Calculated results with some random noise added

1. HfZrO4 (#7), N substitutional on O neighboring a Ti substitutional on Hf (NO–TiHf), an ordered alloy: approximate HSE06 transition level ε(+3/+1) measured from the VBM 1.89 eV
2. monoclinic ZrO2 (P21/c), Ga on Zr's site next to a vacancy of O: approximate HSE06 transition level ε(-1/-2) measured from the VBM 5.39 eV
3. 4H-SiC (#186), P substitutional on C neighboring an interstitial H atom (P_C–H_i): approximate HSE06 transition level ε(+2/0) measured from the VBM 1.16 eV
4. wurtzite AlN (P63mc), Ca on Al's site next to a vacancy of N: approximate HSE06 transition level ε(+1/0) measured from the VBM 1.75 eV
5. theta-Al2O3 (#12), Mg substitutional on Al neighboring an interstitial H atom (Mg_Al–H_i): approximate HSE06 transition level ε(0/-2) measured from the VBM 4.87 eV
6. zinc-blende InP (F-43m), N on P's site next to interstitial H: approximate HSE06 transition level ε(+1/0) measured from the VBM 1.32 eV
7. ZnO, Ag substitutional on Zn neighboring an Al substitutional on Zn (AgZn–AlZn): approximate HSE06 transition level ε(+1/0) measured from the VBM 0.04 eV
8. cubic Y2O3 (#206), Hf substitutional on Y neighboring interstitial O (Hf_Y–O_i): approximate HSE06 transition level ε(+1/-1) measured from the VBM 1.62 eV
9. GaN, F substitutional on N neighboring a Ga vacancy defect (FN–VGa): approximate HSE06 transition level ε(+2/+1) measured from the VBM 0.36 eV
10. alpha-quartz SiO2 (#154), S substitutional on O neighboring a Sn substitutional on Si (SO–SnSi): approximate HSE06 transition level ε(+1/0) measured from the VBM 1.44 eV
11. monoclinic HfO2 (#14), Sc substitutional on Hf neighboring a Zr substitutional on Hf (ScHf–ZrHf): approximate HSE06 transition level ε(+1/0) measured from the VBM 0.25 eV
12. rutile SnO2, Nb substitutional on Sn neighboring a Sn vacancy defect (NbSn–VSn): approximate HSE06 (remark: the host may rearrange around Nb_Sn–v_Sn(0); Nb_Sn–v_Sn can rearrange into a lower defect) transition level ε(0/-2) measured from the VBM 1.71 eV
13. beta-Si3N4 (#176), Si vacancy defect neighboring an interstitial O atom (Vac_Si–O_i): approximate HSE06 (remark: v_Si–O_i(+2) can rearrange into a lower defect; v_Si–O_i(0) can rearrange into a lower defect; v_Si–O_i can rearrange into a lower defect) transition level ε(+2/0) measured from the VBM 0.41 eV
14. Si, interstitial Si (Si_i): approximate HSE06 transition level ε(+2/0) measured from the VBM 0.41 eV
15. InGaZnO4 (P2/m), Li on Zn's site next to interstitial F, an ordered alloy: approximate HSE06 (remark: Li_Zn–F_i can rearrange into a lower defect) transition level ε(-1/-2) measured from the VBM 2.1 eV
16. beta-Ga2O3 (#12), Ca substitutional on Ga neighboring a Si substitutional on Ga (CaGa–SiGa): approximate HSE06 transition level ε(+1/0) measured from the VBM 0.24 eV